ML-RPBE gives the tetragonal ZrNbIn2 (110) surface [P4/mmm, #123] an adsorption energy of O by RPBE of -1.54 eV. ML-r2SCAN predicts that FCuRuO6 [C2] has a formation energy of -0.77 eV/atom.